Machine-learning estimates, not calculations

According to ML-predicted r2SCAN+rVV10, I4/m Nb4N5(001) on P42/mnm RuO2(110) has a work of separation of 2.7 J/m². At the ML-predicted r2SCAN+rVV10 level, cubic ZrN(100) deposited on cubic LiZnN(100) (remark: this method failed a lab check: work of separation) shows a work of separation of 1.5 J/m². According to ML-predicted r2SCAN+rVV10, a film of Ti(0001) on LiGaO₂(100) (remark: this method failed a lab check: a work of adhesion's change between two substrates) has a work of separation of 3 J/m². At the ML-predicted r2SCAN+rVV10 level, a film of CuZn(110) on Ti-terminated Ti₂SC(0001) (remark: this method has passed no lab check, and failed one on pairs that react) shows a work of separation of 3.8 J/m². According to ML-predicted r2SCAN+rVV10, hexagonal Pt₂Ge(101̄0) deposited on tetragonal SnO(001) (remark: this method failed a lab check: work of separation) has a work of separation of 1.5 J/m². According to ML-predicted r2SCAN+rVV10, CuPd(110) on NbC(110) (rock salt structure) (remark: this method has passed no lab check, and failed one on pairs that react) has a work of separation of 3.7 J/m². At the ML-predicted r2SCAN+rVV10 level, hexagonal Zr₅Al₃C(0001) deposited on orthorhombic PtSi(101) shows a work of separation of 3.5 J/m². At the ML-predicted r2SCAN+rVV10 level, orthorhombic SrN₆(011) deposited on cubic PbS(110) shows a work of separation of 0.5 J/m². According to ML-predicted r2SCAN+rVV10, cubic CoSi₂(110) deposited on tetragonal Cu₂WS₄(001) (remark: this method failed a lab check: work of separation) has a work of separation of 0.5 J/m². At the ML-predicted r2SCAN+rVV10 level, hexagonal Cr₂AlC(101̄0) deposited on cubic BaNbO₃(110) shows a work of separation of 1.5 J/m². According to ML-predicted r2SCAN+rVV10, cubic TbMg(110) deposited on rhombohedral CuInO₂(011̄2) (remark: this method failed a lab check: work of separation) has a work of separation of 3 J/m². At the ML-predicted r2SCAN+rVV10 level, Pnma Co2Si(001) on P-3m1 HfS2(0001) (remark: this method failed a lab check: work of separation) shows a work of separation of 1 J/m². At the ML-predicted r2SCAN+rVV10 level, cubic ZrIr₃(100) deposited on orthorhombic ZnAs(010) (remark: this method failed a lab check: work of separation) shows a work of separation of 2.8 J/m². According to ML-predicted r2SCAN+rVV10, a film of CoAl(110) on NbO(110) (remark: this method has passed no lab check, and failed one on pairs that react) has a work of separation of 2.9 J/m². At the ML-predicted r2SCAN+rVV10 level, tetragonal SrNb₄O₆(001) deposited on rhombohedral LaCuO₂(011̄2) (remark: this method failed a lab check: work of separation) shows a work of separation of 1 J/m². At the ML-predicted r2SCAN+rVV10 level, tetragonal Pt₂Si(100) deposited on orthorhombic RuP₂(101) (remark: this method failed a lab check: work of separation) shows a work of separation of 2.6 J/m².